1. monolayer HfSe2 on NbS2: ML-r²SCAN+rVV10 with HSE06 band edges (remark: this method failed a lab check) n-type SBH 1.19 eV
2. Ba solute in Co at 550 K: ML-r2SCAN ΔG_seg at grain boundaries -2.21 eV
3. Se0.58Ga0.32Ge0.1 glass: ML-r²SCAN with HSE06's shift (remark: a learned potential made the glass; this method failed a lab check) predicted E_Tauc 1.64 eV
4. LaAu4Ge2 [Cmmm, orthorhombic]: ML-PBEsol intrinsic resistivity at 300 K 23.5 μΩ-cm
5. CaI2 [P-3m1, trigonal]: ML-HSE06, on the structure from r²SCAN+rVV10 high-frequency dielectric constant (HSE06) 3.56
6. (11-1) monoclinic PrNbO4 surface: ML-r2SCAN surface formation energy 1.09 J/m^2
7. Fe3V2O8 [P21/c]: ML-r2SCAN direction-averaged coefficient of linear thermal expansion (CLTE) at 300 K 8.4 ×10⁻⁶ K⁻¹
8. Ba2AlPd [Amm2]: ML-r2SCAN plasma energy ħω_p 2.82 eV
9. Cu6TaVSe8 [P-4m2], Cu vacancy: ML-r²SCAN+rVV10 with HSE06 band edges (remark: further charges may be stable) (0/-1) acceptor level above the valence band 0.13 eV
10. Te0.74Sc0.26 glass: ML-r²SCAN with HSE06's shift (remark: a learned potential made the glass; this method failed a lab check) predicted E_Tauc 1.04 eV
11. LaF3 [Pnma, orthorhombic]: ML-r²SCAN+rVV10 (remark: without LO-TO splitting) maximum zone-center phonon frequency (no LO-TO splitting) 452 cm⁻¹
12. Pm-3m NdCd(110)/Imma Zn2SnO4(010) [spinel (110)] contact: ML-r²SCAN+rVV10 with HSE06 band edges (remark: this method failed a lab check; 4f levels left out) n-type SBH -0.15 eV
13. NaCr5C9Se8 [C2/c, monoclinic]: ML-r2SCAN plasma energy ħω_p 1.38 eV
14. single-layer ZrS3 supported on Cu(110): ML-r²SCAN+rVV10 with HSE06 band edges (remark: this method failed a lab check) n-type SBH 0.22 eV
15. Ir2Au2Be3 [I4/mmm, tetragonal]: ML-PBEsol + SOC intrinsic resistivity at 300 K 8.8 μΩ-cm
16. a-HfO2 with a crystalline AgZr metal gate, with 2 interfacial O atoms per nm²: ML-r2SCAN (remark: a learned potential made the glass; this method failed a lab check) effective work function of the metal on the dielectric 3.63 eV